Approximate values from a learned model for known or invented materials.

Compound & Functional & Remark & Result \\
\hline
hexagonal ZnS(10-10)/Si(100) interface & ML-r²SCAN+rVV10 with HSE06 band edges & - & VBM of ZnS relative to Si -1.60 eV \\
Fd-3m MgRh2O4(100) on Pca21 Bi2MoO6(100) & ML-r²SCAN+rVV10 with HSE06 band edges & - & VBM of MgRh$_{2}$O$_{4}$ relative to Bi$_{2}$MoO$_{6}$ 1.01 eV \\
I-42d AgGaSe2(110) on P4mm BaTiO3(110), fit 2 & ML-r²SCAN+rVV10 with HSE06 band edges & - & VBM of AgGaSe$_{2}$ relative to BaTiO$_{3}$ 2.51 eV \\
Si$_{3}$Ge(112) [diamond structure (110)]/SrMoO$_{4}$(112) interface & ML-r²SCAN+rVV10 with HSE06 band edges & - & VBM of Si$_{3}$Ge relative to SrMoO$_{4}$ 4.35 eV \\
I41/a BaAu2O4(112) on Fm-3m KBr(100) & ML-r²SCAN+rVV10 with HSE06 band edges & - & VBM of BaAu$_{2}$O$_{4}$ relative to KBr 0.93 eV \\
NaO(10-10)/BaAu$_{2}$P$_{4}$(011) interface & ML-r²SCAN+rVV10 with HSE06 band edges & - & VBM of NaO relative to BaAu$_{2}$P$_{4}$ -2.00 eV \\
RbBr(100)/MgO(100) interface & ML-r²SCAN+rVV10 with HSE06 band edges & - & VBM of RbBr relative to MgO -0.51 eV \\
C2/c NdNbO4(010) on Pbca ZnAs(010) & ML-r²SCAN+rVV10 with HSE06 band edges & 4f levels left out & VBM of NdNbO$_{4}$ relative to ZnAs -3.74 eV \\
R-3c AlF3(10-14) on I4/mmm Ca2ZnN2(001) & ML-r²SCAN+rVV10 with HSE06 band edges & - & VBM of AlF$_{3}$ relative to Ca$_{2}$ZnN$_{2}$ -7.25 eV \\
PbS(110)/IrP$_{3}$(110) interface, lattice match 2 & ML-r²SCAN+rVV10 with HSE06 band edges & - & VBM of PbS relative to IrP$_{3}$ -0.87 eV \\
Ga$_{2}$AsP(100) [zincblende (110)]/KErTe$_{2}$(10-14) interface & ML-r²SCAN+rVV10 with HSE06 band edges & 4f levels left out & VBM of Ga$_{2}$AsP relative to KErTe$_{2}$ -0.01 eV \\
SrGa$_{2}$Te$_{4}$(010)/tetragonal GeO$_{2}$(100) interface & ML-r²SCAN+rVV10 with HSE06 band edges & - & VBM of SrGa$_{2}$Te$_{4}$ relative to GeO$_{2}$ 4.03 eV \\
Bi$_{2}$TeO$_{6}$(110)/orthorhombic BaTiO$_{3}$(100) interface & ML-r²SCAN+rVV10 with HSE06 band edges & - & VBM of Bi$_{2}$TeO$_{6}$ relative to BaTiO$_{3}$ 0.03 eV \\
PbTi$_{3}$O$_{7}$(001)/GeSe(100) interface & ML-r²SCAN+rVV10 with HSE06 band edges & - & VBM of PbTi$_{3}$O$_{7}$ relative to GeSe -2.08 eV \\
cubic PbTiO$_{3}$(100)/AlInAs$_{2}$(100) [zincblende (110)] interface & ML-r²SCAN+rVV10 with HSE06 band edges & - & VBM of PbTiO$_{3}$ relative to AlInAs$_{2}$ -2.02 eV \\
P42/m PdS(110) on P42/mnm GeO2(101) & ML-r²SCAN+rVV10 with HSE06 band edges & - & VBM of PdS relative to GeO$_{2}$ 1.67 eV \\